In place of calculations or measurements, all entries below give a machine-learned model's estimate of what the named method would yield. Some random noise has been added.

For the Ta(110)-on-tetragonal zirconia-structured HfO2(001) interface carrying 2.6e14 N atoms per square centimetre (remark: not checked against measurements), the separation energy per unit area (after relaxation, impurity kept on the side that minimizes the energy) at the estimated r2SCAN meta-GGA level of theory is 1.7 J/m².
With estimated HSE06 hybrid DFT, the Eb (neutral pair from neutral constituents, energy cost of separating the pair) for the Cu–Bi complex (Cu_i–Bi_O) in o-hafnium(IV) oxide (Pca21) is 3.56 eV.
The interface segregation energy (referenced to the dopant inside the semiconductor, negative if the best interface site attracts it) for the vanadium interstitial at the SiGe(110) face beneath a layer of TaB2 (AlB2 type) (remark: an idealized interface), according to estimated r2SCAN meta-GGA, is about -2.6 eV.
With exchange and correlation described by estimated r2SCAN+rVV10, the work of separation (relaxed separated slabs minus the joined interface, per unit area, with the impurity on its preferred side) for Rh(111) bonded to MgF2(101) with P at 0.29 monolayer coverage in between (remark: this method failed a lab check: a work of adhesion's change between two substrates) is about 0.3 J/m².
Estimated r2SCAN meta-GGA predicts the minimum segregation energy (interface minus semiconductor interior, at the most favourable site) for a single Al atom replacing Si at the Si(110) face beneath a layer of Er3Si5 (remark: an idealized interface) to be -1.0 eV.
For an extra Fe atom between lattice sites at the interface between Hf3Rh5 and Ge(001) (remark: an idealized interface), we find the estimated r2SCAN meta-GGA segregation energy per dopant atom to be about -2.4 eV.
The estimated r2SCAN+rVV10 relaxed separation energy per unit area for the Y(0001)/HfC(001) stack with 5.6 Si atoms per square nanometre between the layers (remark: this method has passed no lab check, and failed one on pairs that react) is about 2.03 J/m².
In the case of a defect pair in 1L-MoSe2 with a single Au adatom next to substitutional Bi on the Se site, the neutral-pair binding energy (positive when the pair is more stable than its separate neutral parts) from estimated HSE06 hybrid DFT is about 1.2 eV.
The estimated r2SCAN meta-GGA number for the interface segregation energy (lowest-energy interface site minus semiconductor bulk site) of Cl at an interstitial site at an interface site in the CoSi2/Ge(001) stack (remark: an idealized interface) is about -3.6 eV.
Result for a zirconium atom occupying a tungsten lattice site next to a missing sulfur atom in 2H-WS$_{2}$, estimated HSE06 hybrid DFT level, binding energy (positive if they attract) (between neutral defects): 0.5 eV.
Evaluating the interface segregation energy for an interface between Mg (hcp) and Si(111) containing substitutional S (remark: an idealized interface) with estimated r2SCAN meta-GGA gives -2.0 eV.
Note that the estimated r2SCAN meta-GGA solute segregation energy (energy with the dopant at its preferred interface site less that with it in the semiconductor) for Ag at an interstitial site in the interfacial region of V4As3 (relaxed from COD 1527137)/Si(111) (remark: an idealized interface) is -1.12 eV.
The bulk-to-interface transfer energy (dopant energy at the best interface site minus that in the semiconductor) for one N atom in an interstitial position at an interface site in the Mo/Ge(111) stack (remark: an idealized interface), according to estimated r2SCAN meta-GGA, is -2.7 eV.
For the TiN(001)/tetragonal zirconia-structured HfO2(101) interface with S at a dose of 1.1e15 cm^-2 (remark: not checked against measurements), we find the estimated r2SCAN meta-GGA interfacial work of separation (both surfaces relaxed, impurity retained by the one that binds it more strongly) to be 0.18 J/m².
Evaluating the binding energy (positive if they attract) (between neutral defects) for Ru at the La position neighboring interstitial Cu (Ru_La–Cu_i) in A-lanthanum(III) oxide with estimated HSE06 hybrid DFT gives about 2.3 eV.
